Surrogate-model predictions for real and hypothetical materials (not first-principles results):

Formula & Symmetry & System & Theory & Remark & Result \\
\hline
Cu$_2$SnTe$_3$(010) on top of BaZrO$_3$(100) & - & - & ML-r²SCAN+rVV10 with HSE06 band edges & this method failed a lab check & electron barrier 2.29 eV \\
MgAg$_3$GeAu$_7$ & #89 & - & ML-r²SCAN & - & plasma frequency 5.70 eV \\
Cu3Al7O12 & P-31m & - & ML-r²SCAN & - & shear modulus 94 GPa \\
amorphous Si–B–N–H (28 at.% Si, 17 at.% B, 32 at.% N and 23 at.% H, 2.708 g/cc) & - & - & ML-r²SCAN+rVV10 & a learned potential made the glass & formation energy -0.48 eV/atom \\
amorphous Ti45P38Ga17 oxide & - & - & ML-r²SCAN+rVV10 & a learned potential made the glass & formation energy -2.79 eV/atom \\
Y2Sc3V2Fe3B5 & P-6m2 & - & ML-r²SCAN & - & energy of formation -0.35 eV/atom \\
LaMnF$_6$ & #11 & - & ML-HSE & - & estimated band gap 3.87 eV \\
amorphous Ti$_{0.46}$Mg$_{0.31}$Zr$_{0.23}$O$_{1.69}$ & - & - & ML-r²SCAN+rVV10 & a learned potential made the glass & Young's modulus 127 GPa \\
NbSe$_2$ contact to monolayer WSi$_2$N$_4$ & - & - & ML-r²SCAN+rVV10 & - & unrelaxed work of separation 0.31 J/m² \\
Hf$_3$InCoN$_2$ (0 0 1) & #1 & - & ML-r²SCAN & - & surface energy 1.57 J/m2 \\
YNiSb & F-43m & S on Sb's site, in the growth that favours it most & ML-r²SCAN with HSE06 band edges & further charges may be stable & formation energy with Fermi level in mid gap 1.85 eV \\
ZnSe$_{1-x}$Te$_x$ (x = 0.0625)/Zn$_{0.625}$Cd$_{0.375}$S$_{0.8125}$Se$_{0.1875}$ heterostructure (substrate: GaAs(110)) & - & - & ML-HSE06 + spin-orbit coupling & this method failed a lab check & hole barrier from the first layer into the second 0.57 eV \\